Output of a DFT surrogate for real and hypothetical materials (not calculations).

RuO2(110) deposited on SrHfO3(010) / ML-r2SCAN+rVV10 with HSE06 band edges (remark: this method failed a lab check) / electron Schottky barrier: 3.7 eV